At the ML-DFT (r2SCAN) level, Cr3Si [Pm-3m] shows an interband imaginary permittivity ε″ at 0.5 eV of 36.5.

At the ML-r2SCAN+rVV10 shifted to the HSE06 gap level, Sr2NCl [R-3m] shows a RI at 589 nm of 2.16.

At the ML-r2SCAN+U level, NbTeO5 [P1] (calculated at 300 K) shows a heat-capacity-weighted anharmonic linewidth (% of frequency) of 2.36.

According to ML-DFT (r2SCAN), Ra3Y3V6Cr2N3O21 [P-1] (calculated at 300 K) has a κ-weighted median phonon relaxation time of 11.4 ps.

According to ML-r2SCAN shifted to the HSE06 gap, Na3Sr3GaP4 [P63mc] has a direct-transition absorption onset at α = 1 × 10⁴ cm⁻¹ of 1.67 eV.

At the ML-DFT (r2SCAN) level, La4Al12CoIrPt10 [Pmmm] shows a bare intraband plasma frequency ħω_p of 3.76 eV.

At the ML-DFT (r2SCAN) level, Li5BiF8 [I-4m2] shows an effective hole mass parallel to the ab plane of 3.7 m_0.

At the ML-DFT (r2SCAN) level, Sc5CoIr4 [P4/mmm] shows an energy of the lowest plasmon mode of 12.5 eV.